# Approximate values from a learned model for known or invented materials (not first-principles results)

ML-r2SCAN predicts that Zr8Mn12ZnRu3 (P3m1) has a plasma frequency ωp of 1.39 eV.
ML-r2SCAN predicts that Gd2Zr2Ni2Sn3Ir5 (P1) has a plasma frequency ωp of 2.07 eV.
ML-r2SCAN predicts that SmRh6Ge4 (P-6m2) has a plasma frequency ωp of 3.12 eV.
ML-r2SCAN gives PdGaZnZr2 (C222_1, #20) a plasma frequency ωp of 2.93 eV.
ML-r2SCAN predicts that Bi4V6Sr (P-6m2, #187) has a plasma frequency ωp of 1.60 eV.
ML-r2SCAN gives Zr2OsZn (Fm-3m) a plasma energy ħω_p (r2SCAN) of 3.25 eV.
ML-r2SCAN predicts that Zn7Al14Ge9 (P-31c, #163) has a plasma frequency ωp of 4.08 eV.
ML-r2SCAN gives Al4CrCoSi18 (P2/c) a plasma frequency ωp of 1.90 eV.
ML-r2SCAN predicts that SnNbTaC (P6_3mc, #186) has a plasma frequency ωp of 5.36 eV.
ML-r2SCAN predicts that Sn3Ni4MgBa2 (P3_121, #152) has a plasma frequency ωp of 2.92 eV.
ML-r2SCAN gives HfMgY2N (P4/mmm, #123) a plasma frequency ωp of 3.17 eV.
ML-r2SCAN gives AlTa3B7 (Cmcm, #63) a plasma frequency ωp of 4.13 eV.